Values estimated by a neural network:

At the ML-HSE level, a-Si0.61Mg0.39O0.94N0.44 (remark: a learned potential made the glass) shows an estimated gap with tail states of 4.28 eV.

According to ML-HSE, amorphous As73Ta27 oxide (remark: a learned potential made the glass) has an estimated gap with tail states of 4.48 eV.